Output of a DFT surrogate for materials that may not exist:

Within ML-r2SCAN with HSE06's shift, glassy Ta0.55Ba0.36Mg0.09O1.82 (remark: a learned potential made the glass; this method failed a lab check) is found to have an estimated Tauc gap of 5.16 eV. Within ML-r2SCAN with HSE06's shift, glassy lutetium scandium oxynitride (Lu0.53Sc0.47O0.93N0.38) (remark: a learned potential made the glass; this method failed a lab check) is found to have an estimated Tauc gap of 3.53 eV. Within ML-r2SCAN with HSE06's shift, amorphous Hf44Ta26Al20Ti10 oxide (remark: a learned potential made the glass; this method failed a lab check) is found to have an estimated Tauc gap of 4.50 eV. glassy lanthanum yttrium tantalum oxynitride (La0.68Y0.23Ta0.09O1.117N0.315) was studied in ML-r2SCAN with HSE06's shift (remark: a learned potential made the glass; this method failed a lab check), where its estimated Tauc gap equals 3.31 eV. Within ML-r2SCAN with HSE06's shift, glassy Ta0.78Nb0.12Ge0.1Ox (remark: a learned potential made the glass; this method failed a lab check) is found to have an estimated Tauc gap of 4.55 eV. amorphous P24Si33Se43 was studied in ML-r2SCAN with HSE06's shift (remark: a learned potential made the glass; this method failed a lab check), where its estimated Tauc gap equals 1.97 eV. Within ML-r2SCAN with HSE06's shift, glassy ScBYOx (Sc:B:Y = 89:6:5) (remark: a learned potential made the glass; this method failed a lab check) is found to have an estimated Tauc gap of 5.41 eV. amorphous As14S39Se47 was studied in ML-r2SCAN with HSE06's shift (remark: a learned potential made the glass; this method failed a lab check), where its estimated Tauc gap equals 1.76 eV. Within ML-r2SCAN with HSE06's shift, amorphous Ag86Sr14 oxynitride with 5% N (remark: a learned potential made the glass; this method failed a lab check) is found to have an estimated Tauc gap of 1.80 eV. Within ML-r2SCAN with HSE06's shift, glassy Ba0.64Zn0.17Mg0.14Al0.05O1.03 (remark: a learned potential made the glass; this method failed a lab check) is found to have an estimated Tauc gap of 3.71 eV. glassy Mg0.52Ge0.48O1.48 was studied in ML-r2SCAN with HSE06's shift (remark: a learned potential made the glass; this method failed a lab check), where its estimated Tauc gap equals 4.20 eV. Within ML-r2SCAN with HSE06's shift, glassy Se0.6Sn0.17Te0.14S0.09 (remark: a learned potential made the glass; this method failed a lab check) is found to have an estimated Tauc gap of 1.06 eV. Within ML-r2SCAN with HSE06's shift, amorphous Ta76Ti15Si9 oxide (remark: a learned potential made the glass; this method failed a lab check) is found to have an estimated Tauc gap of 4.51 eV. glassy Sb0.46S0.33Ag0.21 was studied in ML-r2SCAN with HSE06's shift (remark: a learned potential made the glass; this method failed a lab check), where its estimated Tauc gap equals 0.48 eV. glassy Te0.59Nb0.26W0.15O2.28 was studied in ML-r2SCAN with HSE06's shift (remark: a learned potential made the glass; this method failed a lab check), where its estimated Tauc gap equals 3.59 eV. amorphous Ag14Se86 was studied in ML-r2SCAN with HSE06's shift (remark: a learned potential made the glass; this method failed a lab check), where its estimated Tauc gap equals 0.87 eV.